# Approximate values from a learned model for possibly hypothetical materials

According to ML-r2SCAN with HSE06 band edges, N incorporated on the S sublattice in Na2Cu4S3 [C2/m, No. 12] (in the growth environment that most promotes this defect) (remark: further charges may be stable) has a midgap formation energy of 2.95 eV.
At the ML model of the study of a defect (r2SCAN+rVV10, against HSE06's band edges, with one trapped carrier's self-interaction removed) level, Pd incorporated on the Hg sublattice in HgWO4 [Pca21, No. 29] (remark: further charges may be stable) shows a defect formation enthalpy at mid-gap EF under the growth conditions most favourable to the defect of 0.65 eV.
According to an ML model of the study of a defect (r2SCAN, against HSE06's band edges), Mn on Zr's site in PbZrO3 [Pbam] (remark: further charges may be stable) has a defect formation enthalpy at mid-gap EF under the growth conditions most favourable to the defect of 0.40 eV.
At the ML-r2SCAN+rVV10 with HSE06 band edges level, P on S's site in CdAlPS [R3m] (in the growth that favours it most) (remark: further charges may be stable) shows a midgap formation energy of 0.69 eV.